Approximate values from a learned model for possibly hypothetical materials

Calculations on BaCa3Mg in Pm-3m with ML-r²SCAN yield a plasma energy ħω_p of 2.56 eV.